Surrogate-model predictions

AuSn(10-11) [P63/mmc]/NiBr2(0001) [R-3m] interface / estimated r²SCAN+rVV10 (remark: this method failed a lab check: work of separation) / work of separation: 0.36 J/m²
FeNi3(100) [Pm-3m]/GeO2(100) [P42/mnm] interface / estimated r²SCAN+rVV10 (remark: this method failed a lab check: work of separation) / work of separation: 1.97 J/m²